Estimated by a model fitted to DFT

With ML-estimated HSE06, we obtain for Cl on the C sublattice in the first coordination shell of the Ti_Si substitutional defect in 4H-SiC a pair binding energy at total charge +1 of 1.56 eV.